# Values estimated by a neural network for known or invented materials

We ran ML-DFT-r2SCAN on ThAgAuSn (C2, monoclinic) and found that its atomisation energy per atom including spin-orbit effects is 4.28 eV atom⁻¹. When AgHoS2 (Cmmm) is calculated with ML-DFT-r2SCAN, the atomisation energy per atom including spin-orbit effects is 4.77 eV atom⁻¹. When Ti4Al (Imma, orthorhombic) is calculated with ML-DFT-r2SCAN, the atomisation energy per atom including spin-orbit effects is 4.61 eV atom⁻¹. We ran ML-DFT-r2SCAN on Hf3Co2IrGa3 (P-62m) and found that its atomisation energy per atom including spin-orbit effects is 5.30 eV atom⁻¹. When AgRhTe2 (R-3m, rhombohedral) is calculated with ML-r2SCAN+rVV10, the atomisation energy per atom including spin-orbit effects is 3.53 eV atom⁻¹. When ZnCd4CuHg2Br16 (R3m, rhombohedral) is calculated with ML-r2SCAN+rVV10, the atomisation energy per atom including spin-orbit effects is 2.19 eV atom⁻¹. We ran ML-DFT-r2SCAN on Zr2WIn (P4/mmm, tetragonal) and found that its atomisation energy per atom including spin-orbit effects is 5.44 eV atom⁻¹. We ran ML-r2SCAN+rVV10 on Bi5GaTe6 (P21) and found that its atomisation energy per atom including spin-orbit effects is 2.35 eV atom⁻¹. When SrCrIrO6 (P-31c) is calculated with ML-DFT-r2SCAN, the atomisation energy per atom including spin-orbit effects is 5.03 eV atom⁻¹. When Zr2Pt8B (Amm2, orthorhombic) is calculated with ML-DFT-r2SCAN, the atomisation energy per atom including spin-orbit effects is 6.12 eV atom⁻¹. When BaAl2Sb2O7 (R32, rhombohedral) is calculated with ML-DFT-r2SCAN, the atomisation energy per atom including spin-orbit effects is 5.38 eV atom⁻¹. When AlZrAu (R3m, rhombohedral) is calculated with ML-DFT-r2SCAN, the atomisation energy per atom including spin-orbit effects is 4.89 eV atom⁻¹. We ran ML-r2SCAN+rVV10 on Bi2Sn3Se2S4 (R-3m) and found that its atomisation energy per atom including spin-orbit effects is 3.21 eV atom⁻¹. We ran ML-r2SCAN+rVV10 on Rb6I3AtCl2 (C2/m, monoclinic) and found that its atomisation energy per atom including spin-orbit effects is 2.80 eV atom⁻¹. When Hf2NbCrCoGe (Immm, orthorhombic) is calculated with ML-DFT-r2SCAN, the atomisation energy per atom including spin-orbit effects is 5.36 eV atom⁻¹. When ScNiB4 (Pbam) is calculated with ML-DFT-r2SCAN, the atomisation energy per atom including spin-orbit effects is 6.13 eV atom⁻¹. When Ca6V12Ru9Rh4Au5 (R3m, rhombohedral) is calculated with ML-DFT-r2SCAN, the atomisation energy per atom including spin-orbit effects is 4.86 eV atom⁻¹. We ran ML-DFT-r2SCAN on Co2Rh3Pt2 (Cmmm) and found that its atomisation energy per atom including spin-orbit effects is 5.07 eV atom⁻¹. We ran ML-DFT-r2SCAN on Cs3Sc8Ag3Pd4Rh2 (P1, triclinic) and found that its atomisation energy per atom including spin-orbit effects is 3.96 eV atom⁻¹. We ran ML-DFT-r2SCAN on AuYGa (Pnma, orthorhombic) and found that its atomisation energy per atom including spin-orbit effects is 4.41 eV atom⁻¹. We ran ML-DFT-r2SCAN on Pd3In (P6_3/mmc, hexagonal) and found that its atomisation energy per atom including spin-orbit effects is 4.12 eV atom⁻¹. We ran ML-DFT-r2SCAN on Cs2Ba4IrO5 (C2/m, monoclinic) and found that its atomisation energy per atom including spin-orbit effects is 4.51 eV atom⁻¹. We ran ML-DFT-r2SCAN on MnRhY2 (I-4m2, tetragonal) and found that its atomisation energy per atom including spin-orbit effects is 4.66 eV atom⁻¹. We ran ML-DFT-r2SCAN on Hf6Ni5Pt (Cmmm, orthorhombic) and found that its atomisation energy per atom including spin-orbit effects is 5.90 eV atom⁻¹.